Neural-network predictions for known or invented materials:

When a-Ti₂₆.₅Si₁₄.₉O₁₀N₄₈.₆ is calculated with ML-r2SCAN+rVV10 (remark: a learned potential made the glass), the formation energy is -1.69 eV atom⁻¹. When AlAs0.4375Sb0.5625/Hg0.25Zn0.1875Mg0.5625S on GaP(001) is calculated with ML-HSE06 + spin-orbit coupling (remark: this method failed a lab check), the Ec(second layer) - Ec(first layer) is 0.04 eV. We ran ML-r2SCAN on InZnAlAs₂Se₃S (Pmmn) (remark: without LO-TO splitting) and found that its highest-frequency Γ mode without LO–TO splitting is 468 cm⁻¹. When amorphous La73Si27 oxide is calculated with ML-r2SCAN+rVV10 (remark: a learned potential made the glass), the Young's modulus (Y) is 78 GPa. We ran ML-r2SCAN+rVV10 on the InSiSe₃ bilayer (remark: this method failed a lab check) and found that its separation energy per unit area is 0.251 J/m². When PtAgCa₂P₂ (P6̄m2) is calculated with ML-r2SCAN, the modulus of elasticity in shear is 39.3 GPa. When Be2Cd2TeAs2 (P21) is calculated with ML-r2SCAN, the predicted bandgap is 1.48 eV. We ran an ML model of the study of adsorption in HSE06+D4 (starting from r2SCAN+rVV10's structures) on the (110) surface of Pd3Rh (Fm-3m) and found that its energy of adsorption of CO from the D4-corrected HSE06 hybrid functional is -2.20 eV. We ran ML-r2SCAN+U on the (112̄0) MgGd₂O₄ surface (R3c) and found that its specific surface energy is 1.19 J/m². When PtNi₃Se₈ (C2/m) is calculated with ML-r2SCAN+rVV10, the predicted bandgap is 0.00 eV. We ran ML-r2SCAN+rVV10 with HSE06 band edges on LuTaO₄(111̄) on a FeAs₂(101) substrate and found that its Ev(film) - Ev(substrate) is -3.38 eV. When a-SiC₁.₁₇₄ (density 2.722 g/cm³) is calculated with ML-r2SCAN+rVV10 (remark: a learned potential made the glass), the formation energy is 0.26 eV atom⁻¹.